At the ML model of a learned potential level, amorphous As24Ge12Sb7Se57 shows a mass density ρ_m of 4.3 g/cm³.

At the ML model of a learned potential level, amorphous Ga61Al39 oxynitride with 27% N shows a mass density ρ_m of 3.9 g/cm³.

At the ML model of a learned potential level, amorphous Sb14As26Se37Te23 shows a mass density ρ_m of 5.0 g/cm³.

At the ML model of a learned potential level, melt-quenched amorphous germanium-arsenic-sulfur (27 at.% Ge, 19 at.% As and 54 at.% S) shows a mass density ρ_m of 3.1 g/cm³.